Machine-learning estimates, not calculations

ML-estimated r2SCAN+rVV10 run on Fm-3m Pd(111) on Pm-3n V3Si(110) finished: work of separation W_sep = 5.1 J/m^2
ML-estimated r2SCAN+rVV10 run on Pm-3m ScPd3(100) on I-42d ZnSiAs2(100) (remark: this method failed a lab check: work of separation) finished: work of separation W_sep = 2.2 J/m^2
ML-estimated r2SCAN+rVV10 run on Cu₂SnTe₃ (010) (Imm2)/AlInAs₂ (100) (P-4m2) [zincblende (110)] junction (remark: this method failed a lab check: work of separation) finished: work of separation W_sep = 1.2 J/m^2
ML-estimated r2SCAN+rVV10 run on AlO₂H (100) (Pnma)/CdS (110) (F-43m) junction finished: work of separation W_sep = 0.6 J/m^2